# Output of a DFT surrogate for materials that may not exist (not first-principles results)

With ML-r2SCAN with HSE06's shift, we obtain for a-As-Fe-S-Si (26 at.% Fe, 24 at.% S and 16 at.% Si, balance As) (remark: a learned potential made the glass; this method failed a lab check) an estimated Tauc bandgap E_g of 1.87 eV.

Calculations on a Ba₀.₅Sr₀.₅Zr₀.₇₅Hf₀.₂₅O₃/LaInₓLu₁₋ₓO₃ (x = 0.5) heterostructure (substrate: Sr₀.₅Ca₀.₅Zr₀.₇₅Ti₀.₂₅O₃(001)) with an ML model of a dielectric-dependent hybrid + spin-orbit coupling (remark: this method failed a lab check) yield a ΔE_c (LaIn₀.₅Lu₀.₅O₃ relative to Ba₀.₅Sr₀.₅Zr₀.₇₅Hf₀.₂₅O₃) of 1.25 eV.

With an ML model of the study of adsorption in HSE06+D4 (starting from r2SCAN's structures), we obtain for the (100) surface of Sc3AlN in Pm-3m a H₂O adsorption energy (HSE06+D4) of -1.20 eV.

Calculations on a-Pb-Te-Ge (34 at.% Te and 30 at.% Ge, balance Pb) with ML-r2SCAN (remark: a learned potential made the glass) yield a static relative permittivity of 34.6.